Estimates for ideal, clean interfaces

crystal, functional, remark, work of separation [J m-2]
film of fcc Cu(111) on cubic ZnTe(100), ML-predicted r2SCAN+rVV10, this method failed a lab check: work of separation, 1.18
Ti(0001)/YB-terminated YB2(11−21), ML-predicted r2SCAN+rVV10, "this method has passed no lab check, and failed one on pairs that react", 4
film of TaN(10-10) (P-62m) on antifluorite K2Te(110), ML-predicted r2SCAN+rVV10, this method failed a lab check: work of separation, 1.27
film of bct Pa(110) on hexagonal WSe2(0001), ML-predicted r2SCAN+rVV10, this method failed a lab check: work of separation, 1.49
film of rhombohedral KLaS2(10-11) on trigonal AlPO4(0001), ML-predicted r2SCAN+rVV10, -, 0.89
film of tetragonal MoSi2(001) on TaN(10-10) (P-6m2), ML-predicted r2SCAN+rVV10, -, 1.93
film of CsCl-type YAg(110) on hexagonal AuSn(10-11), ML-predicted r2SCAN+rVV10, -, 2.31
film of CrSi2-type TaGe2(0001) on tetragonal Sn(101), ML-predicted r2SCAN+rVV10, -, 1.76